Machine-learning estimates, not calculations

According to ML-predicted HSE06, the As_Si-Na_i complex in Si-I has a binding energy (positive if they attract) (Fermi level at the conduction band's bottom) of 0.09 eV.
According to ML-predicted HSE06, Zn in place of one Ga atom next to interstitial Cr in β-Ga2O3 (remark: shallow levels aren't counted) has a transition level above valence band (+2/+1) of 1.86 eV.
According to ML-estimated HSE06, substitutional Cl on the N site as a nearest neighbour of a vacancy on the Al sublattice in wurtzite AlN has a defect-pair binding energy for Cl_N(+1) + v_Al(-3) → Cl_N–v_Al(-2) of 3.92 eV.
According to ML-predicted HSE06, a nearest-neighbor pair of a scandium atom occupying a hafnium site and phosphorus replacing a hafnium atom in Hf0.5Zr0.5O2 in hafnia's polar orthorhombic form, with Hf and Zr in alternate (001) planes (remark: shallow levels aren't counted) has a transition level above valence band (-2/-4) of 5.09 eV.
According to surrogate r2SCAN, interstitial S diffusion in WSe2 (space group P63/mmc) (bulk 2H, charge +1) has a long-range migration barrier of 1.04 eV.
At the ML-predicted r2SCAN level, mobile interstitial Sr with charge +2 in rhombohedral YOF shows a migration barrier of 1.9 eV.
At the ML-HSE06 level, the P_C-Ti_C complex in 4H-SiC (remark: shallow levels aren't counted) shows a depth of the +2/+1 level below the CBM of 2.55 eV.
According to ML-estimated HSE06, the Li_i defect with the Li_i defect as its nearest neighbour in diamond-cubic Ge (space group Fd-3m) has a binding energy (positive if they attract) (Li_i(+1) + Li_i(+1) → Li_i–Li_i(+2)) of -0.24 eV.
According to estimated HSE06, the V_N-Li_i complex in hexagonal GaN has a charge-neutral pair binding energy of 1.3 eV.
At the estimated HSE06 level, the nearest-neighbour pair of Re substituting for Hf and one C atom in place of a host Hf atom in monoclinic HfO2 (space group P21/c) shows a binding energy associated with C_Hf(-1) + Re_Hf(0) → C_Hf–Re_Hf(-1) of 1.03 eV.
According to surrogate r2SCAN, vacancy-mediated S_O (V_O partner) with charge +2 in Y2O3 (space group Ia-3) (bixbyite) has a migration barrier of 1.87 eV.
At the ML-predicted HSE06 level, Y substituting for Zr next to substitutional Re on the Zr site in monoclinic ZrO2 shows a stabilization energy of the pair in Re_Zr(+1) + Y_Zr(-1) → Re_Zr–Y_Zr(0) of 0.32 eV.
At the ML-estimated HSE06 level, substitutional Be on the Al sublattice paired with a Be_Al substitution in corundum (Al2O3) shows an energy lowering upon pairing, Be_Al(-1) + Be_Al(-1) → Be_Al–Be_Al(-2) of -0.5 eV.
According to estimated HSE06, K on Be's site next to interstitial K in wurtzite BeO has a binding energy for E_F pinned at the conduction band's bottom of 0.28 eV.
According to estimated HSE06, the C_Si substitutional defect paired with the C_Si substitutional defect at nearest-neighbour distance in β-Si3N4 (remark: shallow levels aren't counted) has a -1/-2 ionization level above the VBM of 3.8 eV.
At the ML-estimated HSE06 level, Na on Ge's site next to Ti on Ge's site in argutite (GeO2) shows an energy released by the reaction Na_Ge(-3) + Ti_Ge(0) → Na_Ge–Ti_Ge(-3) of 0.18 eV.
At the surrogate HSE06 level, F on O's site next to S on O's site in quartz (SiO2) (space group P3221) shows a complex binding energy for total charge +2 of -0.47 eV.
At the surrogate HSE06 level, diffusing As interstitials with charge +1 in SrTiO3 (space group I4/mcm) (tetragonal) shows an energy barrier for diffusion (excluding formation) of 1.02 eV.
According to estimated HSE06, the Zr_In-Fe_i complex in zinc-blende InP has a binding energy in the neutral charge state of 0.13 eV.
According to ML-HSE06, the B_N-K_i complex in h-BN (space group P63/mmc) has an association energy for B_N(0) + K_i(+1) → B_N–K_i(+1) of 0.5 eV.
According to estimated HSE06, Y on the Ga site beside Li substituting for Ga in zinc-blende GaAs (space group F-43m) (remark: shallow levels aren't counted) has a transition level above valence band (0/-1) of 0.17 eV.
According to ML-r2SCAN, S_int(+2) in Cu2O (space group Pn-3m) (cuprite) has a migration energy of 0.64 eV.
According to ML-predicted HSE06, the As_In-La_In complex in bixbyite In2O3 (remark: shallow levels aren't counted) has a thermodynamic charge transition level (+2/0) from the valence band of 2.27 eV.
According to estimated HSE06, Zn on the La sublattice adjacent to the Zr_La substitutional defect in hexagonal La2O3 has a binding energy with pair and constituents neutral of 4.36 eV.
At the estimated HSE06 level, the nearest-neighbour pair of an extra Fe atom between lattice sites and the Y-on-Ga substitution in zinc-blende GaP (remark: shallow levels aren't counted) shows a transition level above valence band (+1/0) of 1.13 eV.